Machine-learning estimates for real and hypothetical materials (not first-principles results)

Calculations on Yb4Mg7Ag3Pd2 (P2_1/m, no. 11) with ML-r2SCAN yield an interband ε2 at 1.25 eV of 26.7.
Calculations on RbGeIO6 (P312, no. 149) (at 300 K) with ML-r2SCAN yield a median heat-carrier MFP of 18.7 nm.